formula; method; remark; formation energy [eV/atom]
amorphous Si₀.₆Y₀.₃La₀.₁O₁.₄₉₄N₀.₂₀₄; ML-r2SCAN meta-GGA; a learned potential made the glass; -3.0
amorphous 80.5SiO₂–14.9La₂O₃–4.6TiO₂ (mol%); ML-r2SCAN meta-GGA; a learned potential made the glass; -3.1
amorphous Si59Ta30Y11 oxide; ML-r2SCAN meta-GGA; a learned potential made the glass; -3.0
amorphous Sb₉Ga₆Te₆₇Se₁₈; ML-r²SCAN+D3; a learned potential made the glass; 0.0
amorphous Ge₃₁As₃₅Se₃₄; ML-r²SCAN+D3; a learned potential made the glass; 0.0
amorphous Si29Ga23Ge5Se43; ML-r²SCAN+D3; a learned potential made the glass; -0.3
amorphous Sb₂₀As₂₆Te₅₄; ML-r²SCAN+D3; a learned potential made the glass; 0.1
amorphous 93Al₂O₃–7Ta₂O₅ (mol%); ML-r2SCAN meta-GGA; a learned potential made the glass; -3.1
amorphous Al59La20Ta13Si8 oxide; ML-r2SCAN meta-GGA; a learned potential made the glass; -3.2
amorphous Si₀.₇₁Mg₀.₂₉O₁.₂₈₆N₀.₂₈₂; ML-r2SCAN meta-GGA; a learned potential made the glass; -2.5
amorphous Sb oxynitride with 21% N; ML-r2SCAN meta-GGA; a learned potential made the glass; -1.4
amorphous Sb₁₅As₆Si₆Se₇₃; ML-r²SCAN+D3; a learned potential made the glass; -0.1
amorphous Si84Ta12Al4 oxynitride with 26% N; ML-r2SCAN meta-GGA; a learned potential made the glass; -2.3
amorphous 54.7SiO₂–33.5SrO–11.7Al₂O₃ (mol%); ML-r2SCAN meta-GGA; a learned potential made the glass; -3.1
amorphous Mg₈As₉S₈₃; ML-r²SCAN+D3; a learned potential made the glass; -0.1
amorphous Al46Y31Sb23 oxide; ML-r2SCAN meta-GGA; a learned potential made the glass; -3.0